# Machine-learning estimates for real and hypothetical materials

[ML-r²SCAN+rVV10] triclinic MnSe2IBr [P-1, No. 2]: splitting between the lowest and second-lowest conduction bands = 0.23 eV
[ML-r²SCAN+rVV10] monoclinic C21H15BrO [C2/m, No. 12]: splitting between the lowest and second-lowest conduction bands = 0.05 eV
[ML-DFT (r2SCAN)] monoclinic MoY6S9O3 [P21/m, No. 11]: splitting between the lowest and second-lowest conduction bands = 0.08 eV
[ML-DFT (r2SCAN)] tetragonal InCuSi2P4 [I-4, No. 82]: splitting between the lowest and second-lowest conduction bands = 0.11 eV
[ML-DFT (r2SCAN)] YIrW3O12 [Cc]: splitting between the lowest and second-lowest conduction bands = 0.06 eV
[ML-r²SCAN+rVV10] monoclinic C4H6CdO6 [P21/c, No. 14]: splitting between the lowest and second-lowest conduction bands = 0.02 eV
[ML-r²SCAN+rVV10] tetragonal Pt3K2Se4 [P42/nmc, No. 137]: splitting between the lowest and second-lowest conduction bands = 0.06 eV
[ML-r²SCAN+rVV10] LiAs [P21/c]: splitting between the lowest and second-lowest conduction bands = 0.18 eV
[ML-DFT (r2SCAN)] Ti2NiPdSn2 [Pm]: splitting between the lowest and second-lowest conduction bands = 0.00 eV
[ML-DFT (r2SCAN)] monoclinic ordered Ba1.5Ca1.5CrN4 [C2/m, No. 12]: splitting between the lowest and second-lowest conduction bands = 0.23 eV
[ML-r²SCAN+rVV10] tetragonal Ge10H16N6Na6 [P-4, No. 81]: splitting between the lowest and second-lowest conduction bands = 0.43 eV
[ML-DFT (r2SCAN)] monoclinic Na2H6TeO10W [C2/c, No. 15]: splitting between the lowest and second-lowest conduction bands = 0.13 eV
[ML-DFT (r2SCAN)] rhombohedral ZrCa4O6 [R-3c, No. 167]: splitting between the lowest and second-lowest conduction bands = 0.04 eV
[ML-DFT (r2SCAN)] tetragonal LiSiC2 [I-4m2, No. 119]: splitting between the lowest and second-lowest conduction bands = 1.25 eV
[ML-r²SCAN+rVV10] tetragonal CdCs3Br5 [I4/mcm, No. 140]: splitting between the lowest and second-lowest conduction bands = 0.74 eV
[ML-DFT (r2SCAN)] CeLi3F7 [Cm]: splitting between the lowest and second-lowest conduction bands = 0.04 eV
[ML-DFT (r2SCAN)] orthorhombic TaYO4 [Pmc21, No. 26]: splitting between the lowest and second-lowest conduction bands = 0.05 eV
[ML-r²SCAN+rVV10] Rb4BaNb2Se8 [Ibam]: splitting between the lowest and second-lowest conduction bands = 0.01 eV
[ML-DFT (r2SCAN)] monoclinic Ca2MoO7Se [P21, No. 4]: splitting between the lowest and second-lowest conduction bands = 0.00 eV
[ML-DFT (r2SCAN)] trigonal AlRaSiH [P3m1, No. 156]: splitting between the lowest and second-lowest conduction bands = 1.39 eV
[ML-r²SCAN+rVV10] Al2AsP [P-4m2]: splitting between the lowest and second-lowest conduction bands = 0.33 eV
[ML-r²SCAN+rVV10] rhombohedral Ga2Ca3Se2S4 [R-3m, No. 166]: splitting between the lowest and second-lowest conduction bands = 0.59 eV
[ML-r²SCAN+rVV10] TlHg5F11 [C2/m]: splitting between the lowest and second-lowest conduction bands = 1.48 eV
[ML-DFT (r2SCAN)] monoclinic Zr3BN5 [P21/c, No. 14]: splitting between the lowest and second-lowest conduction bands = 0.23 eV
[ML-r²SCAN+rVV10] monoclinic InBi2Se4Cl [C2/m, No. 12]: splitting between the lowest and second-lowest conduction bands = 0.48 eV
[ML-r²SCAN+rVV10] orthorhombic ordered Mg0.25Cd0.75Te [Amm2, No. 38]: splitting between the lowest and second-lowest conduction bands = 1.01 eV
[ML-DFT (r2SCAN)] orthorhombic IrRu2ReSi6 [Pbcn, No. 60]: splitting between the lowest and second-lowest conduction bands = 0.04 eV
[ML-DFT (r2SCAN)] monoclinic ordered Sr2Lu2Sn1.5Ge0.5O9 [P21, No. 4]: splitting between the lowest and second-lowest conduction bands = 1.00 eV
[ML-r²SCAN+rVV10] orthorhombic TcNa2OBr5 [Pnma, No. 62]: splitting between the lowest and second-lowest conduction bands = 0.00 eV
[ML-r²SCAN+rVV10] trigonal AgKTeBr6 [P312, No. 149]: splitting between the lowest and second-lowest conduction bands = 0.16 eV
[ML-DFT (r2SCAN)] orthorhombic Ta2Ba2O7 [Amm2, No. 38]: splitting between the lowest and second-lowest conduction bands = 0.14 eV
[ML-DFT (r2SCAN)] PbScSbO6 [P-31c]: splitting between the lowest and second-lowest conduction bands = 1.35 eV